Approximate values from a learned model:

* monoclinic Na2H2Te [C2/c]: ML-DFT-HSE06 estimated band gap 3.80 eV
* monoclinic Sr6Bi3As [P21/c]: ML-DFT-HSE06 estimated band gap 0.84 eV
* monoclinic C18H16FNO2 [C2/c]: ML-DFT-HSE06 estimated band gap 4.00 eV
* triclinic Li3Ag3SbAs6O13F15 [P1]: ML-DFT-HSE06 estimated band gap 3.15 eV